Values estimated by a neural network for possibly hypothetical materials (not simulated directly):

Formula, Space group, System, Method, Remark, "E_f(q = +1, EF = E_VBM) [eV]"
orthorhombic AuRbSe, Cmcm, "substitutional Br on the Se site (BrSe), in the growth limit that most favours this defect", ML-r2SCAN+rVV10 with HSE06 band edges, further charges may be stable, 1.0
monoclinic AgBaScSe3, P2_1/m, "substitutional K on the Ba site (KBa), in the growth limit that most favours this defect", ML-r2SCAN+rVV10 with HSE06 band edges, further charges may be stable, 1.2
Ba2InGeN, P21/m, "Ge on N's site, in the growth that favours it most", ML-r2SCAN+rVV10 with HSE06 band edges, further charges may be stable, 2.1
orthorhombic CaS4Sc2, Pnma, "substitutional Tb on the Ca site (TbCa), in the growth limit that most favours this defect", ML-r2SCAN with HSE06 band edges, further charges may be stable, -1.8
rhombohedral La3O6Y, R-3, "substitutional H on the O site (HO), in the growth limit that most favours this defect", ML-r2SCAN with HSE06 band edges, further charges may be stable, -2.4
hexagonal ordered W0.5Mo0.5TeSe, P-6m2, "H in an interstitial position (H(i)), in the growth limit that most favours this defect", ML-r2SCAN+rVV10 with HSE06 band edges, further charges may be stable, 0.4
tetragonal ordered BeS0.6Se0.4, I-4m2, "substitutional I on the S site (IS), in the growth limit that most favours this defect", ML-r2SCAN with HSE06 band edges, further charges may be stable, 0.1
monoclinic AsPSiZn, Cc, "substitutional O on the As site (OAs), in the growth limit that most favours this defect", ML-r2SCAN with HSE06 band edges, further charges may be stable, 1.4